Machine-learning estimates, not calculations

surrogate hybrid DFT (HSE06) predicts that a carbon–nitrogen defect pair (Cᵢ–N_{Ge}) in diamond-cubic germanium has a binding energy of the complex for N_{Ge}¹⁻ + Cᵢ⁰ → (N_{Ge}–Cᵢ)¹⁻ (positive means attraction) of 2.57 eV.